At ambient conditions the ML-estimated energy gap of Zn(SbSe2)2 [C2/m, No. 12] is 1.3 eV.

Caption: Ba2V3F [P6/mmm, No. 191] unit cell. ML-estimated lattice parameter a: 5.697 Å.

The ML-estimated fundamental gap exhibited by LiCu2AsS4 is 1.8 eV.

Ca2SmZn7P7 shows an ML-estimated band gap of around 1.97 eV.

Likewise, HN6C9I4O6 possesses an ML-estimated fundamental band gap of 2.37 electronvolts.

At room temperature the ML-estimated fundamental gap of Cu5(Bi7O13)2 is approximately 1.63 eV.

The room-temperature ML-estimated band gap in Nb0.6Mo2.4Br8 is 1.1 eV.

ML-estimated static dielectric constant ε_s [Ba0.06Sr0.94Se] = 9

The ML-estimated out-of-plane lattice constant of Ho6OsP2 (P-62m, No. 189) is 6.80 Å at ambient temperature.

# room-temperature ML-estimated highest phonon frequency for GaFe3Br9
value = '287 cm⁻¹'

ML-estimated band-gap energy of EuErAgS3 at 300 K: 1.91 eV

The ML-estimated thermal conductivity of Cd0.4Mn0.6Te is usually quoted as 0.0146 W/(cm K).

CsYTa2O7 has an ML-estimated band gap energy of approximately 3.83 eV.

Meanwhile, the ML-estimated ionization potential of CoBNO is 6.18 eV.

We note that ErNi2Sn2 has an ML-estimated indentation hardness of 3.3 GPa.

Slide 4: Fe0.7Co0.3As2 at a glance
ML-estimated Debye temperature θ_D: 470 K